Within ML-r2SCAN, a neutral As vacancy in LaW2As5 [Pm] (As-rich) is found to have a formation energy E_f of 1.96 eV.
A neutral N vacancy in MoSi2N4 [P-6m2] (N-rich) was studied in ML-r2SCAN, where its formation energy E_f equals 4.47 eV.
A neutral Al vacancy in tetragonal Al3Mn [P42/mnm, tetragonal] (Al-rich) was studied in ML-r2SCAN, where its formation energy E_f equals 2.06 eV.
A neutral O vacancy in tetragonal Fe4La3SrO12 [P4/mmm, tetragonal] (O-rich) was studied in ML-r2SCANh, where its formation energy E_f equals 2.41 eV.
A neutral O vacancy in Rb5BiTeO5 [P-1] (O-rich) was studied in ML-r2SCAN, where its formation energy E_f equals 2.76 eV.
A neutral Te vacancy in tetragonal Ac5BaTe8 [I-4, tetragonal] (Te-rich) was studied in ML-r2SCAN+rVV10, where its formation energy E_f equals 3.91 eV.
Within ML-r2SCAN+rVV10, a neutral S vacancy in trigonal Mg2Ba4Sb2S3 [P-3m1, trigonal] (S-rich) is found to have a formation energy E_f of 5.17 eV.
Within ML-PBEsol, a neutral Zn vacancy in orthorhombic ZnRh6Y5 [Immm, orthorhombic] (Zn-rich) is found to have a formation energy E_f of 1.99 eV.
Within ML-r2SCAN, a neutral Ho vacancy in hexagonal SnIrHo [P-62m, hexagonal] (Ho-rich) is found to have a formation energy E_f of 4.10 eV.
A neutral N vacancy in monoclinic Ti23N30 [C2/m, monoclinic] (N-rich) was studied in ML-r2SCAN, where its formation energy E_f equals 0.04 eV.
Within ML-r2SCAN, a neutral Mg vacancy in orthorhombic ordered Mg0.5Zn0.5Al [Cmcm, orthorhombic] (Mg-rich) is found to have a formation energy E_f of 0.77 eV.
Within ML-r2SCAN, a neutral O vacancy in tetragonal Ta4Hf3ScSr8O24 [P4/mmm, tetragonal] (O-rich) is found to have a formation energy E_f of 6.67 eV.